{"formula": "Mn3In on amorphous Al2O3", "xc": "ML-r²SCAN", "remark": "a learned potential made the glass", "unrelaxed work of separation [J/m^2]": 0.5}
{"formula": "crystalline MoNbN2/Al2O3", "xc": "ML-r²SCAN", "remark": "a learned potential made the glass", "unrelaxed work of separation [J/m^2]": 1.6}
{"formula": "crystalline Al3Tc/ZrO2, with 7 interfacial O atoms per nm²", "xc": "ML-r²SCAN", "remark": "a learned potential made the glass", "unrelaxed work of separation [J/m^2]": 3.0}
{"formula": "AlPb/Al2O3, with 2 interfacial O atoms per nm²", "xc": "ML-r²SCAN", "remark": "a learned potential made the glass", "unrelaxed work of separation [J/m^2]": 1.6}
{"formula": "Ru3Y/SiO2", "xc": "ML-r²SCAN", "remark": "a learned potential made the glass", "unrelaxed work of separation [J/m^2]": 1.9}
{"formula": "Ti3Pt/SiO2", "xc": "ML-r²SCAN", "remark": "a learned potential made the glass", "unrelaxed work of separation [J/m^2]": 2.8}
{"formula": "NiSi on amorphous HfO2", "xc": "ML-r²SCAN", "remark": "a learned potential made the glass", "unrelaxed work of separation [J/m^2]": 1.6}
{"formula": "crystalline NbTaC2/ZrO2, with 4.5 interfacial O atoms per nm²", "xc": "ML-r²SCAN", "remark": "a learned potential made the glass", "unrelaxed work of separation [J/m^2]": 3.4}